Machine-learning estimates for materials that may not exist (not simulated directly):

At the ML-r²SCAN with hybrid band edges level, Ga2AsP with an a-Y0.9Al0.1O1.5 overlayer (remark: a learned potential made the glass; this method failed a lab check) shows a conduction band offset (barrier for electrons) of 1.44 eV.
At the ML-r²SCAN with hybrid band edges level, GaN with an a-Pr0.7Ba0.3O0.82N0.35 overlayer (remark: a learned potential made the glass; this method failed a lab check; 4f levels left out) shows a conduction band offset (barrier for electrons) of 0.22 eV.
At the ML-r²SCAN with hybrid band edges level, GaN with an a-Mg0.8Ba0.2O overlayer (remark: a learned potential made the glass; this method failed a lab check) shows a conduction band offset (barrier for electrons) of 1.20 eV.
At the ML-r²SCAN with hybrid band edges level, amorphous Ca0.6Zr0.4O1.02N0.25 on InP (remark: a learned potential made the glass; this method failed a lab check) shows a conduction band offset (barrier for electrons) of 2.09 eV.
At the ML-r²SCAN with hybrid band edges level, Si3Ge with an a-Ga2Zr2O7 overlayer (remark: a learned potential made the glass; this method failed a lab check) shows a conduction band offset (barrier for electrons) of 1.01 eV.
At the ML-r²SCAN with hybrid band edges level, Ga2AsSb with an a-Y0.9Ba0.1O1.24N0.14 overlayer (remark: a learned potential made the glass; this method failed a lab check) shows a conduction band offset (barrier for electrons) of 1.96 eV.
At the ML-r²SCAN with hybrid band edges level, 4H-SiC with an a-Ge0.6Be0.4O0.97N0.42 overlayer (remark: a learned potential made the glass; this method failed a lab check) shows a conduction band offset (barrier for electrons) of 0.16 eV.
At the ML-r²SCAN with hybrid band edges level, amorphous Al0.9Po0.1O1.55 on monolayer WS2 (remark: a learned potential made the glass; this method failed a lab check) shows a conduction band offset (barrier for electrons) of 1.43 eV.
At the ML-r²SCAN with hybrid band edges level, Si with an a-Ge2Ta2O9 overlayer (remark: a learned potential made the glass; this method failed a lab check) shows a conduction band offset (barrier for electrons) of 0.93 eV.
According to ML-r²SCAN with hybrid band edges, Si with an a-Mg0.7Zr0.3O1.3 overlayer (remark: a learned potential made the glass; this method failed a lab check) has a conduction band offset (barrier for electrons) of 1.61 eV.
According to ML-r²SCAN with hybrid band edges, amorphous La0.7Y0.3O1.29N0.14 on Si (remark: a learned potential made the glass; this method failed a lab check) has a conduction band offset (barrier for electrons) of 1.34 eV.
According to ML-r²SCAN with hybrid band edges, InGaAs2 with an a-Ta2O5 overlayer (remark: a learned potential made the glass; this method failed a lab check) has a conduction band offset (barrier for electrons) of 2.01 eV.
At the ML-r²SCAN with hybrid band edges level, amorphous Si0.9Al0.1O0.43N1.01 on 4H-SiC (remark: a learned potential made the glass; this method failed a lab check) shows a conduction band offset (barrier for electrons) of 1.76 eV.
At the ML-r²SCAN with hybrid band edges level, amorphous La0.8Mg0.2O1.02N0.25 on Ge7Sn (remark: a learned potential made the glass; this method failed a lab check) shows a conduction band offset (barrier for electrons) of 2.21 eV.
At the ML-r²SCAN with hybrid band edges level, Si with an a-Hf0.6Si0.4O1.22N0.52 overlayer (remark: a learned potential made the glass; this method failed a lab check) shows a conduction band offset (barrier for electrons) of 1.36 eV.
According to ML-r²SCAN with hybrid band edges, 1L-WSe2 with an a-HfO1.71N0.19 overlayer (remark: a learned potential made the glass; this method failed a lab check) has a conduction band offset (barrier for electrons) of 1.47 eV.
According to ML-r²SCAN with hybrid band edges, InGaAs2 with an a-Al0.6La0.4O0.91N0.39 overlayer (remark: a learned potential made the glass; this method failed a lab check) has a conduction band offset (barrier for electrons) of 2.44 eV.
According to ML-r²SCAN with hybrid band edges, amorphous In0.7Ti0.3O1.65 on monolayer WSe2 (remark: a learned potential made the glass; this method failed a lab check) has a conduction band offset (barrier for electrons) of -0.79 eV.
According to ML-r²SCAN with hybrid band edges, Ga2AsP with an a-B0.8Mg0.2O1.4 overlayer (remark: a learned potential made the glass; this method failed a lab check) has a conduction band offset (barrier for electrons) of 3.38 eV.
At the ML-r²SCAN with hybrid band edges level, SiGe with an a-GaTaO4 overlayer (remark: a learned potential made the glass; this method failed a lab check) shows a conduction band offset (barrier for electrons) of 1.12 eV.
At the ML-r²SCAN with hybrid band edges level, amorphous Nb0.6P0.4O2.5 on monolayer MoS2 (remark: a learned potential made the glass; this method failed a lab check) shows a conduction band offset (barrier for electrons) of 0.40 eV.
At the ML-r²SCAN with hybrid band edges level, amorphous Zr0.5Si0.5O1.45N0.36 on GaN (remark: a learned potential made the glass; this method failed a lab check) shows a conduction band offset (barrier for electrons) of 1.92 eV.
At the ML-r²SCAN with hybrid band edges level, amorphous Ti0.5Zr0.5S1.45N0.36 on GaN (remark: a learned potential made the glass; this method failed a lab check) shows a conduction band offset (barrier for electrons) of 0.42 eV.
At the ML-r²SCAN with hybrid band edges level, GaN with an a-Hf0.6Zr0.4O1.71N0.19 overlayer (remark: a learned potential made the glass; this method failed a lab check) shows a conduction band offset (barrier for electrons) of 1.31 eV.